K3LiAu4 (P213) / ML-HSE06 hybrid DFT / estimated minimum direct band gap 0.95 eV
BiOCl (P4/nmm) / ML-DFT-LDA / estimated minimum direct band gap 2.74 eV
Sn2P5O16 (P2/c) / ML-r2SCAN meta-GGA / estimated minimum direct band gap 0.63 eV
In₂SiS₅ (C2/m) / ML-r²SCAN+rVV10 / estimated minimum direct band gap 1.90 eV
KCu₃O(SO₄)₂I (Pnma) / ML-r2SCAN meta-GGA / estimated minimum direct band gap 0.91 eV
Ge₃MoO₇ (P2₁2₁2₁) / ML-r²SCAN+U / estimated minimum direct band gap 2.12 eV
K₃Ag₂TiF₉ (P-3m1) / ML-HSE06 hybrid DFT / estimated minimum direct band gap 3.65 eV
SrO₂ (Immm) / ML-HSE06 hybrid DFT / estimated minimum direct band gap 4.42 eV
Ag₂PtBr₈ (C2/m) / ML-HSE06 hybrid DFT / estimated minimum direct band gap 1.87 eV
Tb3InSe6 (Pnnm) / ML-HSE06 hybrid DFT (remark: 4f levels left out) / estimated minimum direct band gap 1.31 eV
CaSr₃Te₄ (Pm-3m) / ML-r²SCAN+rVV10 / estimated minimum direct band gap 2.08 eV
MgPdF₆ (P-31c) / ML-r2SCAN meta-GGA / estimated minimum direct band gap 2.54 eV
C₁₅H₁₇F₃O₃S (P-1) / ML-r²SCAN+rVV10 / estimated minimum direct band gap 3.89 eV
Li2Tl3In3F12 (C2/c) / ML-HSE06 hybrid DFT / estimated minimum direct band gap 3.77 eV
K2AgCl2F2 (Cmce) / ML-HSE06 hybrid DFT / estimated minimum direct band gap 2.25 eV
Tl₃CeF₆ (Fm-3m) / ML-HSE06 hybrid DFT / estimated minimum direct band gap 2.51 eV